Estimated by a model fitted to DFT

- zinc-blende SiGe in No. 216, N(Ge)-B(Ge) complex, ordered alloy: surrogate HSE06 (remark: shallow levels aren't counted) (−1/−2) CTL above the VBM 1.04 eV
- 4H-carborundum, H(i)-Ru(C) complex: estimated HSE06 (remark: shallow levels aren't counted) (0/−1) CTL above the VBM 2.63 eV